Within ML-DFT-r2SCAN, HfSr₂O₄ [Pbam] is found to have a low-frequency dielectric constant of 18.4. Within ML-DFT-r2SCAN, CrCaO₄ [Cmcm] is found to have a low-frequency dielectric constant of 7.4. InAlIrO6 [P212121] was studied in ML-PBEsol+U, where its low-frequency dielectric constant equals 23.2. WBaRaO₅ [Pnma] was studied in ML-DFT-r2SCAN, where its low-frequency dielectric constant equals 29.9. Ba2AsBr [R-3m] was studied in ML-HSEsol, where its low-frequency dielectric constant equals 14.1. Within ML-r²SCAN and r²SCAN+rVV10, AgLiSiS₃ [P2₁/c] is found to have a low-frequency dielectric constant of 8.0. Within ML-DFT-r2SCAN, NbTi₃B₃O₁₃ [R3] is found to have a low-frequency dielectric constant of 19.8. Within ML-r²SCAN+rVV10 and PBEsol+U, ordered RaTe₀.₇₅Se₀.₂₅ [Cmmm] is found to have a low-frequency dielectric constant of 12.1.